Machine-learning estimates, not calculations

Compound	Functional	Remark	Work per unit area to separate the interface into two free surfaces [J/m^2]
NdZn(100)/La₂SiO₅(100)	surrogate r2SCAN+rVV10	this method failed a lab check: work of separation	1.33
ZrTe₃(001)/TmTl(110)	surrogate r2SCAN+rVV10	-	1.38
YRh₂(100)/Au(111)	surrogate r2SCAN+rVV10	-	3.13
fcc Co(100)/Ba₃SnO(110)	surrogate r2SCAN+rVV10	-	0.95
CuAu₃(111)/Ni₃S₂(101̄1)	surrogate r2SCAN+rVV10	-	1.41
VB(010)/CrB₄(100)	surrogate r2SCAN+rVV10	-	6.13
Au(111)/Mo₅Ge₃(110)	surrogate r2SCAN+rVV10	-	2.92
NbAu₂(101̄1)/Bi₂O₂Te(112)	surrogate r2SCAN+rVV10	this method failed a lab check: work of separation	1.44